According to ML-r2SCAN meta-GGA, melt-quenched amorphous Zr₀.₆₄La₀.₃₆OxNy (N/(N+O) = 0.34) (remark: a learned potential made the glass) has a static relative permittivity εr of 27.1.